Machine-learning estimates, not calculations

* Fm3̄m HoS (100) on a Fd3̄m YNi₂ (100) substrate: surrogate r²SCAN+rVV10 separation work 1.9 J m-2
* P21/c Ca3WO6(10-1) on Pnma PrScO3(001): surrogate r²SCAN+rVV10 separation work 2.7 J m-2
* P6322 Ni3N(10-11) on Pmmn Ag3Sn(021): surrogate r²SCAN+rVV10 separation work 3 J m-2
* Pm-3m Ni3Ge(110) on P-3m1 CaI2(0001): surrogate r²SCAN+rVV10 (remark: this method failed a lab check: work of separation) separation work 0.6 J m-2